Surrogate-model predictions

At the ML-estimated HSE06 level, a V_Hf vacancy beside the hafnium vacancy in HfO2 (Pca21) shows a reaction energy gain for v_Hf(0) + v_Hf(0) → v_Hf–v_Hf(0) of 1.51 eV.